Read every value below as a machine-learned estimate of what the stated method would give, not as a calculation or measurement. Some random noise has been added.

[estimated r2SCAN] The work of separation (relaxed separated slabs minus the joined interface, per unit area, with the impurity on its preferred side) for Ru(0001) bonded to HfO2(001) (baddeleyite structure) with B impurities at 6.3e14 cm⁻² in between (remark: not checked against measurements) is 1.6 J/m2.
For Ir(111) on fluorite-type SrF2(110) with an amount of S equivalent to 1/4 ML trapped beneath the film (remark: this method failed a lab check: a work of adhesion's change between two substrates), we find the estimated r2SCAN+rVV10 work of separation (relaxed, with the impurity staying on whichever surface gives the lower energy) to be about 0.4 J/m2.
As for a film of Pd(001) on tungsten carbide-type MoC(10-10) with 1.1e15 atoms/cm² of N at the interface (remark: this method has passed no lab check, and failed one on pairs that react), the relaxed separation energy per unit area with estimated r2SCAN+rVV10 comes out at about 2.5 J/m².
This section concerns a layer of Zr(0001) on a substrate of rhombohedral trifluoride-type AlF3(11-20) with S at a coverage of 1/4 ML sandwiched between them (remark: this method failed a lab check: a work of adhesion's change between two substrates), whose interfacial work of separation (both surfaces relaxed, impurity retained by the one that binds it more strongly) in estimated r2SCAN+rVV10 is about 1.08 J/m².
Within estimated r2SCAN+rVV10, the interfacial work of separation for CrB-type TaB(111) coated with Zn(0001), with C at a coverage of 1/2 ML at the boundary (remark: this method has passed no lab check, and failed one on pairs that react) comes to 1.44 J/m2.
Entry for the Cr(110)/Zr-ended 211 MAX-type Zr2SnC(0001) interface with S at 1/2 monolayer coverage (remark: not checked against measurements): estimated r2SCAN work of separation (relaxed, with the impurity staying on whichever surface gives the lower energy) = 2.4 J/m².
At the estimated r2SCAN+rVV10 level, the relaxed separation work for K(110) in contact with YB6(111) (calcium hexaboride structure) across an interface containing 9.7e14 atoms/cm² of N (remark: this method has passed no lab check, and failed one on pairs that react) is 1.7 J/m2.
Our estimated r2SCAN estimate of the relaxed separation work for the interface between CoAl(110) and Al-ended aluminium diboride-type AlB2(0001) containing a sheet density of 5.9e14 C atoms per cm² (remark: not checked against measurements) is 3.2 J/m2.
The entry for Fe(110)/PtCoO2(11-20) (delafossite structure) with B at 0.94 monolayer coverage between film and substrate (remark: this method has passed no lab check, and failed one on pairs that react) records the estimated r2SCAN+rVV10 work of adhesion (energy per area to part the interface into relaxed surfaces, leaving the impurity where the energy is lower) as 3.4 J/m2.
Here the work of separation for rutile-type MgF2(110) covered first with N impurities at 8.8e14 cm⁻² and then with Al(111) (remark: this method failed a lab check: a work of adhesion's change between two substrates) is given by estimated r2SCAN+rVV10 as about 0.9 J/m².
The estimated r2SCAN+rVV10 value of the separation energy per unit area (after relaxation, impurity kept on the side that minimizes the energy) for an overlayer of Au(001) on Sc2O3(110) (bixbyite structure) with 2.9 atoms of S per square nanometre at the buried interface (remark: this method failed a lab check: a work of adhesion's change between two substrates) is 0.79 J/m².
According to estimated r2SCAN+rVV10, the interfacial work of separation for an interface holding 4.4e14 atoms/cm² of P between Co(0001) and orthorhombic perovskite-type LaScO3(100) (remark: this method failed a lab check: a work of adhesion's change between two substrates) equals 1.0 J/m².
